A fitted model's guesses for materials that may not exist (not first-principles results):

According to ML-r2SCAN+rVV10 with HSE06 band edges, NdRhO3 (100)/GaSb (110) (remark: 4f levels left out) has a valence band discontinuity ΔE_v (positive if higher in NdRhO3) of -1.25 eV.
According to ML-r2SCAN+rVV10 with HSE06 band edges, tetragonal BaTiO3 (100)/CuInS2 (101) has a valence band discontinuity ΔE_v (positive if higher in BaTiO3) of -1.87 eV.
According to ML-r2SCAN+rVV10 with HSE06 band edges, P-3m1 HfS2(0001) on R-3c Al2O3(0001), fit 2 has a valence band discontinuity ΔE_v (positive if higher in HfS2) of 0.24 eV.
At the ML-r2SCAN+rVV10 with HSE06 band edges level, Ge (110)/Ca3VN3 (001) shows a valence band discontinuity ΔE_v (positive if higher in Ge) of 1.19 eV.